formula; symmetry; system; theory; migration energy [eV]
Sm2O2(CN2); P-3m1; O migration by the vacancy mechanism, charge: -2, path: the easiest; ML-r2SCAN on a learned potential's paths; 0.61